Machine-learning estimates, not calculations

Compound & Method & Remark & Work of separation W$_{sep}$ [J/m^2] \\
\hline
titanium aluminide (101) on a tin dioxide (110) substrate & surrogate r2SCAN+rVV10 & this method failed a lab check: a work of adhesion's change between two substrates & 2.87 \\
I4/mmm NbPd3(001) on P42/mmc PtS(101) & surrogate r2SCAN+rVV10 & this method failed a lab check: work of separation & 2.86 \\
HfIr$_{3}$ (111) (Pm$\bar{3}$m)/lanthanum oxychloride (001) (P4/nmm) junction & surrogate r2SCAN+rVV10 & this method failed a lab check: work of separation & 0.78 \\
tantalum monoboride (010) (Cmcm)/copper (111) (Fm$\bar{3}$m) junction & surrogate r2SCAN+rVV10 & - & 4.17 \\